Machine-learning estimates, not calculations

wurtzite ZnO [P63mc], Zn on the O site paired with interstitial Li
functional: ML-HSE06
remark: shallow levels aren't counted
E(+5/+3) − E_VBM: 0.58 eV

monoclinic HfO2 [P21/c], nearest-neighbour configuration of the Ta_Hf substitutional defect and an interstitial Li atom
functional: estimated HSE06
remark: shallow levels aren't counted
transition level above valence band (0/-1): 5.58 eV

hafnon, HfSiO4, Si_Hf substitutional defect in the first coordination shell of F occupying one O site
functional: ML-HSE06
remark: shallow levels aren't counted
E(+2/+1) − E_VBM: 0.23 eV

zinc-blende SiGe [F-43m], interstitial Cu next to interstitial vanadium (V, which isn't a vacancy), an ordered alloy
functional: ML-predicted HSE06
remark: shallow levels aren't counted
(+1/0) defect level above the top of the valence band: 0.65 eV

germanium, single Pd atom replacing Ge with B substituting for Ge as its nearest neighbour
functional: ML-predicted HSE06
remark: shallow levels aren't counted
-1/-2 charge-state transition energy above the VBM: 0.7 eV

monoclinic ZrO2, Nb on the Zr sublattice and a single Ag atom replacing Zr on neighbouring sites
functional: ML-HSE06
remark: shallow levels aren't counted
-3/-4 ionization level above the VBM: 5.03 eV

β-Ga2O3, Sc on Ga's site next to Zn on Ga's site
functional: ML-predicted HSE06
remark: shallow levels aren't counted
ε(0/-1) above the valence band maximum: 0.98 eV

HfZrO4 [Pc], K on Zr's site next to Ta on Hf's site, an ordered alloy
functional: ML-HSE06
remark: shallow levels aren't counted
transition level above valence band (+3/+2): 0.33 eV

wurtzite GaN, Cu_Ga substitution paired with F at a N site
functional: estimated HSE06
remark: shallow levels aren't counted
E(+1/0) − E_VBM: 0.72 eV

rutile TiO2, nearest-neighbour configuration of Ga at a site normally held by Ti and the Br-on-O substitution
functional: ML-estimated HSE06
remark: shallow levels aren't counted
transition level above valence band (+2/0): 0.55 eV

4H-SiC, Lu on Si's site next to interstitial C
functional: ML-predicted HSE06
remark: shallow levels aren't counted
thermodynamic charge transition level (+1/0) from the valence band: 1.59 eV

diamond cubic Si [Fd-3m], nearest-neighbour pair of an extra Si atom between lattice sites and the Si interstitial
functional: estimated HSE06
remark: shallow levels aren't counted
+1/0 thermodynamic level (from VBM): 0.37 eV

bulk 2H-WS2, nearest-neighbor pair of a Sc_W substitution and a niobium atom occupying a tungsten site
functional: surrogate HSE06
remark: shallow levels aren't counted
thermodynamic -1/-2 level above the valence band: 0.41 eV

diamond, Pt on C's site next to interstitial Ni
functional: ML-HSE06
remark: shallow levels aren't counted
transition level above valence band (-1/-2): 4.84 eV

hexagonal La2O3, Cd on La's site next to Cl on O's site
functional: ML-predicted HSE06
remark: shallow levels aren't counted
+2/0 ionization level above the VBM: 0.7 eV

wurtzite AlN [P63mc], Ba occupying one Al site and a single Ca atom replacing Al on neighbouring sites
functional: estimated HSE06
remark: shallow levels aren't counted
transition level for 0/-1 relative to the VBM: 1.42 eV